Approximate values from a learned model for known or invented materials

Crystal; Symmetry; Method; Predicted band gap [eV]
AlLiMgSb6Si3; P2_1; ML-r2SCAN; 1.01
Ca2LaZn4; I4/mmm; ML-r2SCAN; 0.00